crystal	symmetry	functional	formation enthalpy [eV per atom]
tetragonal Rh3Zn2Mg	P4/mmm	ML-r2SCAN	-0.44
orthorhombic CuNd3GeSe7	Pbcm	ML-r2SCAN+rVV10	-1.54